Surrogate-model predictions

## Pnma ThSe2(001) on R-3m NaLuS2(0001)
ML-predicted r2SCAN+rVV10 results
ideal work of separation: 0.27 J m⁻²

## SrIn2O4(100)/BAsO4(100) junction
ML-predicted r2SCAN+rVV10 results
ideal work of separation: 0.52 J m⁻²

## Pt(100)/Na(110) junction
ML-predicted r2SCAN+rVV10 results
ideal work of separation: 2.29 J m⁻²

## Fd-3m LaPt2(100) on Cmcm ScGe2(001)
ML-predicted r2SCAN+rVV10 results
ideal work of separation: 2.4 J m⁻²

## Ta5Ge3(101)/Al(111) junction
ML-predicted r2SCAN+rVV10 results
ideal work of separation: 2.81 J m⁻²

## I4/mcm V5Si3(101) on P63/mmc Nb4AlC3(0001)
ML-predicted r2SCAN+rVV10 results
ideal work of separation: 4.49 J m⁻²

## Ta2O5(110) (B-type pentoxide type) with a Ga(010) overlayer
ML-predicted r2SCAN+rVV10 results
remark: this method failed a lab check: a work of adhesion's change between two substrates
ideal work of separation: 0.91 J m⁻²

## Co2B(110)/InNbO4(010) junction
ML-predicted r2SCAN+rVV10 results
remark: this method failed a lab check: work of separation
ideal work of separation: 1.91 J m⁻²

## P63/mmc GaS(0001) on Pnnm RuSb2(010)
ML-predicted r2SCAN+rVV10 results
ideal work of separation: 0.27 J m⁻²

## Mo2N(101) (anti-anatase type) with a Pd(111) overlayer
ML-predicted r2SCAN+rVV10 results
remark: this method has passed no lab check, and failed one on pairs that react
ideal work of separation: 3.69 J m⁻²

## Ce(001) on Al-ended Ta2AlC(0001) (211 MAX structure)
ML-predicted r2SCAN+rVV10 results
remark: this method has passed no lab check, and failed one on pairs that react
ideal work of separation: 2.73 J m⁻²

## Ir(111)/Sr2PdO3(001) junction
ML-predicted r2SCAN+rVV10 results
remark: this method failed a lab check: work of separation
ideal work of separation: 1.05 J m⁻²

## TiAl(110)/NbRu(101) junction
ML-predicted r2SCAN+rVV10 results
ideal work of separation: 3.99 J m⁻²

## Ru(0001) on KCl(001) (rock salt structure)
ML-predicted r2SCAN+rVV10 results
remark: this method failed a lab check: a work of adhesion's change between two substrates
ideal work of separation: 0.49 J m⁻²

## Ni2Si(001)/Co2B(110) junction
ML-predicted r2SCAN+rVV10 results
ideal work of separation: 4.95 J m⁻²

## HfGe2(010)/TaNi2(001) junction
ML-predicted r2SCAN+rVV10 results
ideal work of separation: 3.66 J m⁻²

## LaCuO3(10-14)/KCl(110) junction
ML-predicted r2SCAN+rVV10 results
remark: this method failed a lab check: work of separation
ideal work of separation: 0.41 J m⁻²

## RuO2(110)/ScSe(100) junction
ML-predicted r2SCAN+rVV10 results
ideal work of separation: 3.31 J m⁻²

## W2C(101)/ZrH2(101) junction
ML-predicted r2SCAN+rVV10 results
ideal work of separation: 3.19 J m⁻²

## Cmcm SnSe(010) on P6222 CrSi2(10-10)
ML-predicted r2SCAN+rVV10 results
ideal work of separation: 1.61 J m⁻²

## Pd7Se4(010)/BaMg2P2(10-11) junction
ML-predicted r2SCAN+rVV10 results
remark: this method failed a lab check: work of separation
ideal work of separation: 1.73 J m⁻²

## PaIr3(110)/SrY2O4(100) junction
ML-predicted r2SCAN+rVV10 results
remark: this method failed a lab check: work of separation
ideal work of separation: 1.53 J m⁻²

## TaAs(001)/Cr(100) junction
ML-predicted r2SCAN+rVV10 results
ideal work of separation: 3.97 J m⁻²

## MgSc2S4(110)/GeSe(001) junction
ML-predicted r2SCAN+rVV10 results
ideal work of separation: 0.52 J m⁻²